Surrogate-model predictions

Compound	Space group	Case	Functional	Remark	Transition level below conduction band (+3/+2) [eV]
monoclinic HfO2	P21/c	La on Hf's site next to interstitial N	surrogate HSE06	shallow levels aren't counted	5.38